# Estimates from a network trained on simulations for possibly hypothetical materials (not first-principles results)

ML-r2SCAN meta-GGA run on Ca₂Ni₁₀Ge₃B₂P₂ [P4mm] finished: formation energy = -0.48 eV/atom